Machine-learning estimates, not calculations

Formula  Theory  Remark  Result
Fm-3m Ag(110) on P21/c Ba2TiO4(001)  surrogate r²SCAN+rVV10  this method failed a lab check: work of separation  work per unit area to separate the interface into two free surfaces 0.67 J m⁻²
Mo<sub>3</sub>B<sub>2</sub>(100) (P4/mbm) on GaSb(110) (F-43m)  surrogate r²SCAN+rVV10  this method failed a lab check: work of separation  work per unit area to separate the interface into two free surfaces 2.58 J m⁻²
MoP(10-10) (P-6m2) on MgAu(110) (Pm-3m)  surrogate r²SCAN+rVV10  -  work per unit area to separate the interface into two free surfaces 2.06 J m⁻²
P63/mmc Tc(10-10) on R-3m Ba2NF(01-12)  surrogate r²SCAN+rVV10  this method failed a lab check: work of separation  work per unit area to separate the interface into two free surfaces 0.78 J m⁻²
Nb<sub>3</sub>Au(100) (Pm-3n) on Tm(0001) (P6<sub>3</sub>/mmc)  surrogate r²SCAN+rVV10  -  work per unit area to separate the interface into two free surfaces 3.47 J m⁻²
Th(111) (Fm-3m) on Ti(0001) (P6<sub>3</sub>/mmc)  surrogate r²SCAN+rVV10  -  work per unit area to separate the interface into two free surfaces 3.08 J m⁻²
In(101) (I4/mmm) on K<sub>3</sub>Sb(0001) (P6<sub>3</sub>/mmc)  surrogate r²SCAN+rVV10  this method failed a lab check: work of separation  work per unit area to separate the interface into two free surfaces 0.75 J m⁻²
Y(0001)/CeO<sub>2</sub>(111) interface  surrogate r²SCAN+rVV10  this method failed a lab check: a work of adhesion's change between two substrates  reversible work per unit area to separate the interface into two free surfaces 3.07 J m⁻²
Ca<sub>3</sub>SiO(100) (Pnma) on MgSe<sub>2</sub>(110) (Pa-3)  surrogate r²SCAN+rVV10  -  work per unit area to separate the interface into two free surfaces 2.37 J m⁻²
LaS(100) (Fm-3m) on HoTe(100) (Fm-3m)  surrogate r²SCAN+rVV10  -  work per unit area to separate the interface into two free surfaces 1.31 J m⁻²
Pt(111)/α-cristobalite-type SiO<sub>2</sub>(111) interface  surrogate r²SCAN+rVV10  this method failed a lab check: a work of adhesion's change between two substrates  reversible work per unit area to separate the interface into two free surfaces 0.67 J m⁻²
ThN(100) (Fm-3m) on AgCuS(010) (Cmcm)  surrogate r²SCAN+rVV10  this method failed a lab check: work of separation  work per unit area to separate the interface into two free surfaces 1.84 J m⁻²